Estimates for ideal, clean interfaces

formula & functional & remark & work of separation [J/m²] \\
\hline
CuSe2(001)/ZnO(10-10) stack & estimated r2SCAN+rVV10 & this method failed a lab check: work of separation & 0.77 \\
Dy(10-11)/GdVO4(100) stack & estimated r2SCAN+rVV10 & this method failed a lab check: work of separation & 2.28 \\